* Ba2Lu2O5 (P4/mmm): ML-r2SCAN K/G 3.1